Learned estimates of DFT results.

1. (101) Ca2 O1 Te2 Tl2 surface in No. 139: ML-r²SCAN ionization potential 4.3 eV
2. (211) O6 Rb2 Sb1 Ta1 surface in No. 225: ML-r2SCAN+rVV10 ionization potential 5.4 eV
3. (001) Bi2 Na1 O6 P1 surface in No. 4: ML-r2SCAN+rVV10 ionization potential 5.7 eV
4. (010) Li11 P5 Ti1 surface in No. 8: ML-r2SCAN+rVV10 ionization potential 3.8 eV